Estimated by a model fitted to DFT

surrogate r2SCAN+rVV10 gives I4/mmm SrO2(001) on Pa-3 PtP2(100) an interfacial work of separation of 1.69 J/m^2.
surrogate r2SCAN+rVV10 predicts that the cubic NbO(100)/rhombohedral Ti₅Al₂C₃(0001) interface has an interfacial work of separation of 3.62 J/m^2.
surrogate r2SCAN+rVV10 gives C2/m Hf2Te(001) on Fm-3m Cu(110) an interfacial work of separation of 1.87 J/m^2.
surrogate r2SCAN+rVV10 gives the hexagonal NbAu₂(101̄0)/orthorhombic Cs₂S₃(110) interface (remark: this method failed a lab check: work of separation) an interfacial work of separation of 1.22 J/m^2.
surrogate r2SCAN+rVV10 predicts that the cubic FeCo(110)/rhombohedral NaInS₂(101̄4) interface (remark: this method failed a lab check: work of separation) has an interfacial work of separation of 1.78 J/m^2.
surrogate r2SCAN+rVV10 gives the pyrite-type PdSb₂(111)/hexagonal NbSe₂(0001) interface an interfacial work of separation of 1.21 J/m^2.
surrogate r2SCAN+rVV10 predicts that the orthorhombic BiTi₈O₇(010)/cubic LaP(100) interface (remark: this method failed a lab check: work of separation) has an interfacial work of separation of 1.01 J/m^2.
surrogate r2SCAN+rVV10 predicts that P-3m1 Ti2O(01-11) on Pm-3m LaB6(111) has an interfacial work of separation of 2.15 J/m^2.